Estimated by a model fitted to DFT

[ML-predicted r2SCAN+rVV10] Pm-3m SrHg(100)/Fm-3m Ni(111): work of separation = 2.51 J/m^2
[ML-predicted r2SCAN+rVV10] I4/m Ta4N5(001)/Cmcm VB(010): work of separation = 3.24 J/m^2
[ML-predicted r2SCAN+rVV10] Cmcm YBO3(100)/F-43m LuNiSb(110): work of separation = 2.05 J/m^2
[ML-predicted r2SCAN+rVV10] P63/mmc La(0001)/P63/mmc Ru(10-11): work of separation = 3.91 J/m^2
[ML-predicted r2SCAN+rVV10] Cmcm Al2TiO5(010)/Fm-3m KI(110): work of separation = 0.32 J/m^2
[ML-predicted r2SCAN+rVV10] P6422 TaSi2(10-10)/Fm-3m YB12(110): work of separation = 3.8 J/m^2
[ML-predicted r2SCAN+rVV10] Fm-3m CaTe(100)/Pnnm In4Te3(010): work of separation = 0.31 J/m^2
[ML-predicted r2SCAN+rVV10] Cmcm TaB(010)/Pmc21 AlInN2(010) [wurtzite (10-10)] (remark: this method failed a lab check: work of separation): work of separation = 3.67 J/m^2
[ML-predicted r2SCAN+rVV10] P63/mmc Ho(0001) on Pm-3m HoMg(110): work of separation = 2 J/m^2
[ML-predicted r2SCAN+rVV10] Cmcm TaB(010)/Pnnm PtGe2(101): work of separation = 4.14 J/m^2
[ML-predicted r2SCAN+rVV10] P63/m Ti3Se4(11-20) on Pnma PdSi(101): work of separation = 0.94 J/m^2
[ML-predicted r2SCAN+rVV10] Fm-3m HgPo(100)/Fm-3m HoS(100): work of separation = 1.29 J/m^2
[ML-predicted r2SCAN+rVV10] Immm V3B4(001)/Cmcm ZrSi2(021): work of separation = 4.1 J/m^2
[ML-predicted r2SCAN+rVV10] La(001)/ZrC(110) interface (remark: this method has passed no lab check, and failed one on pairs that react): work of separation = 3.38 J/m^2
[ML-predicted r2SCAN+rVV10] I41md NbP(101)/Pm-3m Ti3AlN(111): work of separation = 3.85 J/m^2
[ML-predicted r2SCAN+rVV10] I4/mcm Mo2B(211) on I41/amd YSi2(001): work of separation = 3.57 J/m^2
[ML-predicted r2SCAN+rVV10] Pm-3m ScPd3(110)/Pm-3n Mo3Si(110): work of separation = 4.5 J/m^2
[ML-predicted r2SCAN+rVV10] P-6m2 WN(0001)/Im-3m W(111): work of separation = 6.52 J/m^2
[ML-predicted r2SCAN+rVV10] I4/m Ti5Se4(110) on I41/a HfGeO4(001) (remark: this method failed a lab check: work of separation): work of separation = 1.01 J/m^2
[ML-predicted r2SCAN+rVV10] I-42d CuAlS2(101) on P63/mmc GaS(0001): work of separation = 0.19 J/m^2
[ML-predicted r2SCAN+rVV10] Pm-3m VRh3(111)/I4/mmm OsAl2(110) (remark: this method failed a lab check: work of separation): work of separation = 4.9 J/m^2
[ML-predicted r2SCAN+rVV10] I4/mcm Mo5Si3(101)/P63/mcm Nb5N6(10-12): work of separation = 3.27 J/m^2
[ML-predicted r2SCAN+rVV10] Pm-3m LaZn(100) on Fd-3m Ti2C(100): work of separation = 2.72 J/m^2
[ML-predicted r2SCAN+rVV10] P-3m1 HfTe2(0001)/Fm-3m NiSi2(111): work of separation = 0.54 J/m^2
[ML-predicted r2SCAN+rVV10] I4/mmm WSi2(101) on P6/mmm SrPd5(10-10): work of separation = 3.96 J/m^2
[ML-predicted r2SCAN+rVV10] Pm-3m CsCl(110)/Fm-3m Mg2Sn(111): work of separation = 0.47 J/m^2
[ML-predicted r2SCAN+rVV10] Y(0001) on MoO2(010) (tugarinovite structure) (remark: this method has passed no lab check, and failed one on pairs that react): work of separation = 3.68 J/m^2
[ML-predicted r2SCAN+rVV10] Pnma FeB(110)/P4/mmm MnPt(001): work of separation = 4.17 J/m^2
[ML-predicted r2SCAN+rVV10] Pm-3m ScAl3(110)/Fm-3m CaO(100) (remark: this method failed a lab check: work of separation): work of separation = 0.95 J/m^2
[ML-predicted r2SCAN+rVV10] P63/mmc Ta2GaC(0001) on Fm-3m SnF3(111) (remark: this method failed a lab check: work of separation): work of separation = 1.6 J/m^2
[ML-predicted r2SCAN+rVV10] R-3m Ba2PCl(10-14)/P2/c GdTaO4(010): work of separation = 0.6 J/m^2
[ML-predicted r2SCAN+rVV10] Pnma Sr3SiO(010) on Fm-3m PbSe(100): work of separation = 1.27 J/m^2